Approximate values from a learned model for known or invented materials (not calculations):

rhombohedral Y3Rh8In [R-3m]
functional: ML-r²SCAN
reflectance at 633 nm: 67.1 %

orthorhombic Sr6Au5Bi [Cmmm]
functional: ML-r²SCAN
reflectance at 633 nm: 57.2 %

monoclinic Sr3Zn2Si4 [C2/m]
functional: ML-r²SCAN
reflectance at 633 nm: 39.3 %

orthorhombic Mn3AgP7 [Cmcm]
functional: ML-r²SCAN
reflectance at 633 nm: 48.3 %

tetragonal SrNiCuIn5 [I4/mmm]
functional: ML-r²SCAN
reflectance at 633 nm: 68.4 %

Zr5AlN4 [R-3m]
functional: ML-r²SCAN
reflectance at 633 nm: 65.2 %

cubic SrHf4F12 [Im-3m]
functional: ML-r2SCAN+U
reflectance at 633 nm: 29.1 %

orthorhombic SrAl6Cu2Pd2 [Cmcm]
functional: ML-r²SCAN
reflectance at 633 nm: 57.9 %

orthorhombic Y2Mg4NiSr [Amm2]
functional: ML-r²SCAN
reflectance at 633 nm: 59.7 %

FeTiAg2Ge2 [P3m1]
functional: ML-r²SCAN
reflectance at 633 nm: 54.7 %

Sc5In3Pd5Pt3Rh4 [Pmmm]
functional: ML-r²SCAN
reflectance at 633 nm: 54.3 %

cubic Sc16In8Ga7Pd32W [F-43m]
functional: ML-r²SCAN
reflectance at 633 nm: 51.1 %